Estimated by a model fitted to DFT

estimated HSE06 predicts that the Ta-on-Sn substitution immediately neighbouring one Cl atom in place of a host O atom in litharge-type SnO has a neutral-state association energy of -0.3 eV. surrogate HSE06 predicts that substitutional In on the Be sublattice paired with interstitial O in wurtzite BeO has a binding energy with pair and constituents neutral of 3.44 eV. ML-estimated HSE06 predicts that the Nb_Zr-N_i complex in monoclinic ZrO2 (P21/c) has a binding energy of the +2 complex of 0.02 eV. surrogate r2SCAN predicts that the +2 state of interstitial Ru atoms in ZnS (zinc-blende) has a migration enthalpy of 1.23 eV. ML-HSE06 predicts that Br substituting for O in the first coordination shell of a single C atom replacing Cu in cuprite (Cu2O) (remark: shallow levels aren't counted) has a transition level above valence band (0/-1) of 1.67 eV. estimated r2SCAN gives As in interstitial configuration [+1] in ZrSiO4 (zircon-type) a rate-limiting migration barrier of 0.6 eV. surrogate HSE06 gives the Se_As-Si_As pair in zinc-blende GaAs a binding energy for Se_As(+1) + Si_As(-1) → Se_As–Si_As(0) of 0.28 eV. ML-HSE06 gives a single Fe interstitial adjacent to the Se monovacancy in 2H-WSe2 (P63/mmc) (remark: shallow levels aren't counted) a thermodynamic charge transition level (+2/+1) from the valence band of 0.08 eV. estimated HSE06 gives migration of interstitial Mo in TiO2 (P42/mnm) (rutile, charge +2) a migration barrier of 1.69 eV. surrogate HSE06 predicts that interstitial F next to Ta at a site normally held by Y in cubic Y2O3 has a charge-neutral pair binding energy of 4.15 eV. ML-predicted HSE06 gives the first-neighbour pair formed by one S atom in place of a host O atom and Fe occupying one In site in bixbyite In2O3 (remark: shallow levels aren't counted) a thermodynamic charge transition level (0/-1) from the valence band of 2.31 eV. ML-HSE06 predicts that an extra, interstitial Na atom beside substitutional P on the Si sublattice in SiGe, ordered as zinc blende (the real alloy is random) (remark: shallow levels aren't counted) has an energy of the +2/0 transition below the conduction band bottom of 0.28 eV. ML-estimated r2SCAN gives Ca migration by the vacancy mechanism in C (Fd-3m) (diamond-cubic, on C's site, paired with a vacancy of C, charge 0) a hopping barrier for long-range diffusion of 9.1 eV. estimated HSE06 gives substitutional Si on the Zn sublattice paired with a Fe_i interstitial in wurtzite ZnO (P63mc) (remark: shallow levels aren't counted) a +3/+2 thermodynamic level (from VBM) of 1.55 eV. ML-estimated HSE06 gives a complex of Be substituting for Hf and Lu in place of one Hf atom in monoclinic HfO2 a neutral binding energy of 1.33 eV. ML-r2SCAN gives the Ge_N–V_N complex in ZrN (rock-salt) an activation energy for migration of 3.9 eV.